Surrogate-model predictions

Q: What does ML-r2SCAN+rVV10 give for hafnium digermanide (001) [Cmcm] deposited on yttrium disilicide (11-20) [P6/mmm]?
A: The work per unit area to separate the interface into two free surfaces is 1.6 J m-2.

Q: What does ML-r2SCAN+rVV10 give for zinc selenide (110) [F-43m] deposited on barium magnesium tungstate (110) [Fm-3m]?
A: The work per unit area to separate the interface into two free surfaces is 0.7 J m-2.